Learned estimates of DFT results for real and hypothetical materials

At the ML-r2SCAN meta-GGA level, MgCu₅SnRh₅ (No. 160) shows a Poisson's ratio ν of 0.346. According to ML-r2SCAN meta-GGA, SrTl₂Y (No. 166) has a Poisson's ratio ν of 0.292. At the ML-r2SCAN meta-GGA level, Pd6InTe (Fm-3m) shows a Poisson's ratio ν of 0.377. At the ML-r2SCAN meta-GGA level, Ta₂Nb₅Fe₅Rh₂ (No. 147) shows a Poisson's ratio ν of 0.333.